Estimates for ideal, clean interfaces

{"formula": "Im-3m Li(110) on Fm-3m NbN(100)", "xc": "ML-r²SCAN+rVV10", "work of separation [J m-2]": 1.7}
{"formula": "Pt₂Si (100) (I4/mmm)/Pd₂Si (101̄0) (P6̄2m)", "xc": "ML-r²SCAN+rVV10", "work of separation [J m-2]": 3.02}
{"formula": "ScRh₃ (111) (Pm3̄m)/Zn (0001) (P6₃/mmc)", "xc": "ML-r²SCAN+rVV10", "work of separation [J m-2]": 2.96}
{"formula": "Ir (100) (Fm3̄m)/BaWO₄ (101) (I4₁/a)", "xc": "ML-r²SCAN+rVV10", "remark": "this method failed a lab check: work of separation", "work of separation [J m-2]": 0.73}
{"formula": "WC (112̄0) (P6̄m2)/SrTl (111) (Pm3̄m)", "xc": "ML-r²SCAN+rVV10", "work of separation [J m-2]": 2.52}
{"formula": "P-6m2 MoP(10-10) on P-3m1 TiSe2(0001)", "xc": "ML-r²SCAN+rVV10", "work of separation [J m-2]": 0.51}
{"formula": "SrPd₂ (111) (Fd3̄m)/Pm (0001) (P6₃/mmc)", "xc": "ML-r²SCAN+rVV10", "work of separation [J m-2]": 2.08}
{"formula": "ThIr₅ (112̄1) (P6/mmm)/InF₃ (0001) (R3̄c)", "xc": "ML-r²SCAN+rVV10", "remark": "this method failed a lab check: work of separation", "work of separation [J m-2]": 1.68}
{"formula": "P63/mmc NiAs(10-10) on P63mc AlN(11-20)", "xc": "ML-r²SCAN+rVV10", "remark": "this method failed a lab check: work of separation", "work of separation [J m-2]": 1}
{"formula": "LaRh (010) (Cmcm)/TiRe (111) (Pm3̄m)", "xc": "ML-r²SCAN+rVV10", "work of separation [J m-2]": 2.85}
{"formula": "HgCdTe₂ (001) (P4̄m2) [zincblende (100)]/FeSi (100) (P2₁3)", "xc": "ML-r²SCAN+rVV10", "work of separation [J m-2]": 1.42}
{"formula": "WSe₂ (0001) (P6₃/mmc)/Li₃As (101̄0) (P6₃/mmc)", "xc": "ML-r²SCAN+rVV10", "work of separation [J m-2]": 0.36}
{"formula": "Pd (111) deposited on TaC (110) (rock salt structure)", "xc": "ML-r²SCAN+rVV10", "remark": "this method has passed no lab check, and failed one on pairs that react", "work of separation [J m-2]": 4.47}
{"formula": "LaH₂ (111) (Fm3̄m)/Zr₅Te₆ (112̄0) (P3̄m1)", "xc": "ML-r²SCAN+rVV10", "work of separation [J m-2]": 1.45}
{"formula": "BaPd (010) (Cmcm)/Ni (110) (Fm3̄m)", "xc": "ML-r²SCAN+rVV10", "work of separation [J m-2]": 2.04}
{"formula": "CsH (100) (Fm3̄m)/Li₃Sb (110) (Fm3̄m)", "xc": "ML-r²SCAN+rVV10", "work of separation [J m-2]": 0.52}
{"formula": "Ti (0001) (P6₃/mmc)/Mg₂V₂O₇ (010) (P1̄)", "xc": "ML-r²SCAN+rVV10", "remark": "this method failed a lab check: work of separation", "work of separation [J m-2]": 3.73}
{"formula": "PtF₄ (010) (Fdd2)/NaRhO₂ (0001) (R3̄m)", "xc": "ML-r²SCAN+rVV10", "work of separation [J m-2]": 2.31}
{"formula": "Im-3m Fe(110) on P63/m Ba4Ta2O9(0001)", "xc": "ML-r²SCAN+rVV10", "remark": "this method failed a lab check: work of separation", "work of separation [J m-2]": 0.47}
{"formula": "R-3m B6O(01-12) on Fd-3m La2Sn2O7(100)", "xc": "ML-r²SCAN+rVV10", "work of separation [J m-2]": 1.91}
{"formula": "Mo₂GaC (0001) (P6₃/mmc)/BiAlO₃ (112̄0) (R3c)", "xc": "ML-r²SCAN+rVV10", "remark": "this method failed a lab check: work of separation", "work of separation [J m-2]": 3.16}
{"formula": "Pnnm CuSe2(101) on R-3m CuFeO2(01-12)", "xc": "ML-r²SCAN+rVV10", "remark": "this method failed a lab check: work of separation", "work of separation [J m-2]": 0.73}
{"formula": "Cu (100) (Fm3̄m)/Bi₂Ru₂O₇ (100) (Fd3̄m)", "xc": "ML-r²SCAN+rVV10", "work of separation [J m-2]": 1.61}
{"formula": "R-3m Y2C(0001) on Fd-3m LiZn(111)", "xc": "ML-r²SCAN+rVV10", "work of separation [J m-2]": 1.32}